Surrogate-model predictions for real and hypothetical materials (not first-principles results).

At the ML-DFT (r2SCAN) level, Ti4NiAg3 (P4/mmm) shows a states at the Fermi level of 0.78 per eV per atom.
At the ML-DFT (r2SCAN) level, Y<sub>3</sub>In<sub>2</sub>Hf<sub>4</sub> (C2/m) shows a states at the Fermi level of 0.74 per eV per atom.
At the ML-DFT (r2SCAN) level, Ta<sub>2</sub>MnIn<sub>2</sub>Mo<sub>3</sub> (Fmm2) shows a states at the Fermi level of 0.567 per eV per atom.
According to ML-DFT (r2SCAN), CuNiCoS4 (Imma) has a states at the Fermi level of 0.250 per eV per atom.
According to ML-DFT (r2SCAN), Ni3Cu2Ga2 (R-3m) has a states at the Fermi level of 0.448 per eV per atom.
According to ML-DFT (r2SCAN), TiV2Tc2Co (P42/mmc) has a states at the Fermi level of 0.623 per eV per atom.
At the ML-DFT (r2SCAN) level, La<sub>2</sub>TiBiPd<sub>7</sub> (I4/mcm) shows a states at the Fermi level of 0.385 per eV per atom.
According to ML-DFT (r2SCAN), Ba<sub>2</sub>Zr<sub>16</sub>Nb (R3m) has a states at the Fermi level of 1.01 per eV per atom.
According to ML-DFT (r2SCAN), V<sub>4</sub>GaAsN<sub>2</sub> (P-6m2) has a states at the Fermi level of 0.606 per eV per atom.
According to ML-DFT (r2SCAN), PrNiSi<sub>2</sub> (Cmcm) has a states at the Fermi level of 0.388 per eV per atom.
At the ML-DFT (r2SCAN) level, Hf<sub>38</sub>Al<sub>7</sub>VGe<sub>22</sub> (R3m) shows a states at the Fermi level of 0.381 per eV per atom.
According to ML-r2SCAN+U, EuVSi<sub>2</sub>O<sub>7</sub> (C2) has a states at the Fermi level of 0.329 per eV per atom.
At the ML-r2SCAN+rVV10 level, BiBe4S7 (I-4m2) shows a states at the Fermi level of 0.303 per eV per atom.
According to ML-DFT (r2SCAN), Mn5Ni2Ag6Rh3 (Cm) has a states at the Fermi level of 0.432 per eV per atom.
At the ML-DFT (r2SCAN) level, FeSn<sub>4</sub>Si<sub>8</sub> (F-43m) shows a states at the Fermi level of 0.156 per eV per atom.
According to ML-DFT (r2SCAN), La<sub>3</sub>Rh<sub>4</sub>Al (R-3m) has a states at the Fermi level of 0.420 per eV per atom.
At the ML-DFT (r2SCAN) level, CaNi3Ga2 (P6/mmm) shows a states at the Fermi level of 0.298 per eV per atom.
At the ML-DFT (r2SCAN) level, La<sub>2</sub>Rh<sub>3</sub>CrGa<sub>4</sub> (P-4m2) shows a states at the Fermi level of 0.556 per eV per atom.
According to ML-DFT (r2SCAN), Cu<sub>3</sub>CrO<sub>6</sub> (R-3) has a states at the Fermi level of 0.238 per eV per atom.
At the ML-DFT (r2SCAN) level, CaNi<sub>3</sub>W<sub>2</sub> (P6/mmm) shows a states at the Fermi level of 0.85 per eV per atom.
According to ML-DFT (r2SCAN), Mg<sub>6</sub>CoAu<sub>2</sub> (Imm2) has a states at the Fermi level of 0.355 per eV per atom.
At the ML-DFT (r2SCAN) level, PrNiGa (Pnma) shows a states at the Fermi level of 0.586 per eV per atom.
At the ML-r2SCAN+rVV10 level, Bi<sub>2</sub>Ni<sub>3</sub>Se<sub>6</sub> (R3m) shows a states at the Fermi level of 0.334 per eV per atom.
According to ML-DFT (r2SCAN), Mg3Ti3Ge6Pd2Rh4 (R-3m) has a states at the Fermi level of 0.462 per eV per atom.